Estimates, from a fitted model

ML-estimated elastic constant C33 [GPa]
AlNO4, 51
SrH2Se2, 28.0
Cr2NaRb3O8, 58
TbOF, 226
Ni2Fe2HoC, 251
MgZn1.25Cu0.75, 127
Ba(PBr6)2, 19.9
MnFeBiO6, 329
Mg0.96Mn0.04O2H2, 49.3
MoC (space group P-6m2), 872
Y0.51Er0.49PO4, 363
Tb0.25Dy0.75, 73
InAsO4, 157
CsNiCl1.5I1.5 (space group P63/mmc), 40.4
KLiO4Se, 56
Co2AlK5Se6, 41.5
Mo2Lu2CaS8, 115
Ir2PrSi2, 259
Mg0.99Mn0.01H2O2, 48.8
Si3Al5, 141
Fe5CoZr (space group P4/mmm), 231
InAl3, 105
Co2Al4ZrLuGe3, 239
WLiAgO4, 104